{"formula": "HfSiS/monolayer SnS2 contact", "xc": "ML-r²SCAN+rVV10 with HSE06 band edges", "remark": "this method failed a lab check", "electron barrier height [eV]": 0.25}
{"formula": "HfTe2/monolayer PtTe2 contact", "xc": "ML-r²SCAN+rVV10 with HSE06 band edges", "remark": "this method failed a lab check", "electron barrier height [eV]": 0.85}
{"formula": "monolayer Bi2Te3 on Ru(11-20)", "xc": "ML-r²SCAN+rVV10 with HSE06 band edges", "remark": "this method failed a lab check", "electron barrier height [eV]": -0.52}
{"formula": "In (001)/monolayer BiOCl contact", "xc": "ML-r²SCAN+rVV10 with HSE06 band edges", "remark": "this method failed a lab check", "electron barrier height [eV]": -0.29}
{"formula": "As (01-12)/monolayer phosphorene contact", "xc": "ML-r²SCAN+rVV10 with HSE06 band edges", "remark": "this method failed a lab check", "electron barrier height [eV]": 0.61}
{"formula": "TaC (100)/monolayer HfS2 contact", "xc": "ML-r²SCAN+rVV10 with HSE06 band edges", "remark": "this method failed a lab check", "electron barrier height [eV]": 0.25}
{"formula": "monolayer α-In2Se3 (tetrahedral In down) on Mo(111)", "xc": "ML-r²SCAN+rVV10 with HSE06 band edges", "remark": "this method failed a lab check", "electron barrier height [eV]": 0.39}
{"formula": "monolayer ZrNCl on TiTe2", "xc": "ML-r²SCAN+rVV10 with HSE06 band edges", "remark": "this method failed a lab check", "electron barrier height [eV]": 0.38}
{"formula": "Ti2CCl2/monolayer MoSe2 contact", "xc": "ML-r²SCAN+rVV10 with HSE06 band edges", "remark": "this method failed a lab check", "electron barrier height [eV]": 0.92}
{"formula": "monolayer Sb2Te3 on HfTe2", "xc": "ML-r²SCAN+rVV10 with HSE06 band edges", "remark": "this method failed a lab check", "electron barrier height [eV]": 0.36}
{"formula": "HfTe2/monolayer WSSe (S side down) contact", "xc": "ML-r²SCAN+rVV10 with HSE06 band edges", "remark": "this method failed a lab check", "electron barrier height [eV]": 0.84}
{"formula": "monolayer SnSe2 on HfN(100)", "xc": "ML-r²SCAN+rVV10 with HSE06 band edges", "remark": "this method failed a lab check", "electron barrier height [eV]": 0.00}
{"formula": "PdTe2/monolayer MoSSe (Se side down) contact", "xc": "ML-r²SCAN+rVV10 with HSE06 band edges", "remark": "this method failed a lab check", "electron barrier height [eV]": 1.09}
{"formula": "Nb (110)/monolayer PdSe2 contact", "xc": "ML-r²SCAN+rVV10 with HSE06 band edges", "remark": "this method failed a lab check", "electron barrier height [eV]": 1.10}
{"formula": "Sb (0001)/monolayer WSi2N4 contact", "xc": "ML-r²SCAN+rVV10 with HSE06 band edges", "remark": "this method failed a lab check", "electron barrier height [eV]": 1.22}
{"formula": "Nb (110)/monolayer h-BN contact", "xc": "ML-r²SCAN+rVV10 with HSE06 band edges", "remark": "this method failed a lab check", "electron barrier height [eV]": 1.95}
{"formula": "Pt (111)/monolayer GeS contact", "xc": "ML-r²SCAN+rVV10 with HSE06 band edges", "remark": "this method failed a lab check", "electron barrier height [eV]": 1.17}
{"formula": "Cu (110)/monolayer WSe2 contact", "xc": "ML-r²SCAN+rVV10 with HSE06 band edges", "remark": "this method failed a lab check", "electron barrier height [eV]": 0.63}
{"formula": "Ru (10-11)/monolayer WSSe (S side down) contact", "xc": "ML-r²SCAN+rVV10 with HSE06 band edges", "remark": "this method failed a lab check", "electron barrier height [eV]": 0.74}
{"formula": "Hf (10-10)/monolayer SnO contact", "xc": "ML-r²SCAN+rVV10 with HSE06 band edges", "remark": "this method failed a lab check", "electron barrier height [eV]": 1.90}
{"formula": "Cu3Au (111)/monolayer WSe2 contact", "xc": "ML-r²SCAN+rVV10 with HSE06 band edges", "remark": "this method failed a lab check", "electron barrier height [eV]": 0.73}
{"formula": "IrTe2/monolayer HfS2 contact", "xc": "ML-r²SCAN+rVV10 with HSE06 band edges", "remark": "this method failed a lab check", "electron barrier height [eV]": 0.31}
{"formula": "VN (100)/monolayer ZrS2 contact", "xc": "ML-r²SCAN+rVV10 with HSE06 band edges", "remark": "this method failed a lab check", "electron barrier height [eV]": 0.31}
{"formula": "monolayer HfSe2 on Au(111)", "xc": "ML-r²SCAN+rVV10 with HSE06 band edges", "remark": "this method failed a lab check", "electron barrier height [eV]": 0.25}